Ag$_2$Zn$_3$Au$_2$ (space group No. 12) | ML-DFT-r2SCAN | plasma energy 7.74 eV
Sc$_4$Y$_3$Li (space group No. 123) | ML-DFT-r2SCAN | plasma energy 2.12 eV
La$_3$Cu$_4$Al$_2$ (space group No. 12) | ML-DFT-r2SCAN | plasma energy 3.21 eV
Sc6TeSe3 (space group P21/m) | ML-r2SCAN+rVV10 | plasma energy 1.54 eV
Ba$_3$Rh (space group No. 12) | ML-DFT-r2SCAN | plasma energy 2.23 eV
HfFeAl$_2$ (space group No. 11) | ML-DFT-r2SCAN | plasma energy 2.37 eV
Mg3Pd4 (space group R-3) | ML-DFT-r2SCAN | plasma energy 5.14 eV
YZr$_3$Rh$_4$ (space group No. 166) | ML-DFT-r2SCAN | plasma energy 4.30 eV
HfNiPd$_2$ (space group No. 194) | ML-DFT-r2SCAN | plasma energy 2.83 eV
CaPtIn$_2$ (space group No. 63) | ML-DFT-r2SCAN | plasma energy 4.79 eV
Sc$_3$Mg$_2$Hf (space group No. 123) | ML-DFT-r2SCAN | plasma energy 2.91 eV
MnAl$_6$Co$_3$Pt$_2$ (space group No. 65) | ML-DFT-r2SCAN | plasma energy 3.99 eV